Surrogate-model predictions

Within estimated HSE06, a Cu_Ga substitution beside C on the O site in monoclinic Ga2O3 is found to have an energy gain upon C_O(+2) + Cu_Ga(-1) → C_O–Cu_Ga(+1) of 3.04 eV.